Estimates for ideal, clean interfaces

* YRh$_{2}$(100) (Fd-3m) deposited on Bi(0001) (R-3m): ML-predicted r2SCAN+rVV10 separation work 2.1 J/m²
* Ce(001)/Re-terminated ReB$_{2}$(0001) interface: ML-predicted r2SCAN+rVV10 (remark: this method has passed no lab check, and failed one on pairs that react) ideal work of separation (W$_{sep}$) 3.79 J/m²
* VRh$_{3}$(100) (Pm-3m) deposited on ThCl$_{4}$(001) (I4$_{1}$/amd): ML-predicted r2SCAN+rVV10 (remark: this method failed a lab check: work of separation) separation work 1.24 J/m²
* HgI$_{2}$(001) (P4$_{2}$/nmc) deposited on HgCdO$_{2}$(010) (C2/m): ML-predicted r2SCAN+rVV10 separation work 0.34 J/m²
* Mo$_{2}$N(001) (I4$_{1}$/amd) deposited on Hf$_{3}$Te$_{2}$(001) (I4/mmm): ML-predicted r2SCAN+rVV10 separation work 0.95 J/m²
* ZrRu(111) (Pm-3m) deposited on Cr$_{5}$B$_{3}$(001) (I4/mcm): ML-predicted r2SCAN+rVV10 separation work 4.86 J/m²
* Ba(110)/BaF$_{2}$(111) interface: ML-predicted r2SCAN+rVV10 (remark: this method failed a lab check: a work of adhesion's change between two substrates) ideal work of separation (W$_{sep}$) 0.44 J/m²
* TiAl(101)/Mo$_{2}$C(101) interface: ML-predicted r2SCAN+rVV10 (remark: this method has passed no lab check, and failed one on pairs that react) ideal work of separation (W$_{sep}$) 4.27 J/m²
* NbAs$_{2}$(20-1) (C2/m) deposited on Pd(100) (Fm-3m): ML-predicted r2SCAN+rVV10 separation work 3.39 J/m²
* P6/mmm AlB2(0001) on Pnma SrZnO2(001): ML-predicted r2SCAN+rVV10 (remark: this method failed a lab check: work of separation) separation work 1.6 J/m²
* Os(0001)/Cu$_{2}$O(111) interface: ML-predicted r2SCAN+rVV10 (remark: this method failed a lab check: a work of adhesion's change between two substrates) ideal work of separation (W$_{sep}$) 2.73 J/m²
* Pt(111)/polar orthorhombic hafnia-type HfO$_{2}$(110) interface: ML-predicted r2SCAN+rVV10 (remark: this method failed a lab check: a work of adhesion's change between two substrates) ideal work of separation (W$_{sep}$) 1.7 J/m²
* Pm-3m FeNi3(111) on Fm-3m Ir(111): ML-predicted r2SCAN+rVV10 separation work 4.92 J/m²
* TaB(010) (Cmcm) deposited on TlAlF$_{4}$(001) (P4/mmm): ML-predicted r2SCAN+rVV10 (remark: this method failed a lab check: work of separation) separation work 0.66 J/m²
* NdZn(100) (Pm-3m) deposited on LuS(100) (Fm-3m): ML-predicted r2SCAN+rVV10 separation work 2.02 J/m²
* MgCu$_{2}$(100) (Fd-3m) deposited on LiI(100) (Fm-3m): ML-predicted r2SCAN+rVV10 (remark: this method failed a lab check: work of separation) separation work 0.5 J/m²
* W$_{2}$B(211) (I4/mcm) deposited on NiB(110) (Cmcm): ML-predicted r2SCAN+rVV10 separation work 4.9 J/m²
* LaPd$_{3}$(111) (Pm-3m) deposited on LaZn(111) (Pm-3m): ML-predicted r2SCAN+rVV10 separation work 2.29 J/m²
* ScRh$_{3}$(100) (Pm-3m) deposited on Pd(100) (Fm-3m): ML-predicted r2SCAN+rVV10 separation work 4.83 J/m²
* Fm-3m LaSb(100) on Pnma GeS(100): ML-predicted r2SCAN+rVV10 (remark: this method failed a lab check: work of separation) separation work 0.66 J/m²
* Mn$_{5}$Ge$_{3}$(10-10) (P6$_{3}$/mcm) deposited on PbS(100) (Fm-3m): ML-predicted r2SCAN+rVV10 (remark: this method failed a lab check: work of separation) separation work 1.01 J/m²
* TbZn(110) (Pm-3m) deposited on PdCu$_{3}$(110) (Pm-3m): ML-predicted r2SCAN+rVV10 separation work 3.5 J/m²
* Cmmm Ta5B6(010) on Pnma SrCaGe(100): ML-predicted r2SCAN+rVV10 (remark: this method failed a lab check: work of separation) separation work 1.4 J/m²
* P4mm BaTiO3(110) on Pnma GdScO3(001): ML-predicted r2SCAN+rVV10 separation work 2.85 J/m²
* AgCuS(001) (Cmcm) deposited on Si(111) (Fd-3m): ML-predicted r2SCAN+rVV10 separation work 2.32 J/m²
* CdS(10-10) (P6$_{3}$mc) deposited on Lu$_{2}$SiO$_{5}$(10-1) (C2/c): ML-predicted r2SCAN+rVV10 separation work 0.7 J/m²
* CrB(010) (Cmcm) deposited on Li$_{3}$PO$_{4}$(100) (Pnma): ML-predicted r2SCAN+rVV10 (remark: this method failed a lab check: work of separation) separation work 0.88 J/m²
* Pm-3m NdB6(111) on I41md NbAs(101): ML-predicted r2SCAN+rVV10 separation work 1.79 J/m²
* Fd-3m YIr2(110) on Cmcm Ta3N5(001): ML-predicted r2SCAN+rVV10 (remark: this method failed a lab check: work of separation) separation work 2.56 J/m²
* Pnma Ni2Si(101) on P63/mcm Y5Si3(0001): ML-predicted r2SCAN+rVV10 separation work 3.1 J/m²
* Pd$_{7}$Se$_{4}$(010) (P2$_{1}$2$_{1}$2) deposited on ZnGeP$_{2}$(100) (I-42d): ML-predicted r2SCAN+rVV10 (remark: this method failed a lab check: work of separation) separation work 1.74 J/m²
* RuAl(110)/PbWO$_{4}$(101) interface: ML-predicted r2SCAN+rVV10 (remark: this method failed a lab check: a work of adhesion's change between two substrates) ideal work of separation (W$_{sep}$) 0.75 J/m²